Properties predicted by machine learning for materials that may not exist:

| crystal | space group | system | method | remark | result |
|---|---|---|---|---|---|
| a-Si0.77Sc0.23O1.56N0.21 | - | - | ML-DFT-r2SCAN | a learned potential made the glass | energy of formation per atom -2.81 eV/atom |
| tetragonal Fe2Zr6C | I4 | - | ML-DFT-r2SCAN | - | shear modulus G 41.1 GPa |
| cubic BN | - | Cu_i | ML-DFT-HSE06 | further charges may be stable | ε(−1/0) − Ev 5.08 eV |
| TaGe2 on 6H-SiC(000-1) | - | - | ML-DFT-r2SCAN | - | interfacial energy γ 2.26 J/m² |
| amorphous HfO2 on monolayer MoSe2 | - | - | ML-r²SCAN with hybrid band edges | a learned potential made the glass; this method failed a lab check | conduction band offset ΔEc (positive if lower in the semiconductor) 1.90 eV |
| Sr0.5Ca0.5SnO3/SrSnO3 interface on a (001) SrZrO3 substrate | - | - | an ML model of a dielectric-dependent hybrid with spin–orbit coupling | this method failed a lab check | conduction band offset ΔEc (positive if lower in the first layer) -0.13 eV |
| monoclinic Zr6CAs5 | C2/m | - | ML-DFT-r2SCAN | - | ρ(300 K) 39.3 μΩ·cm |
| Fe(110) on NaTaO3(120) (orthorhombic perovskite structure) | - | - | ML-r²SCAN+rVV10 with HSE06 band edges | - | electron injection barrier 0.13 eV |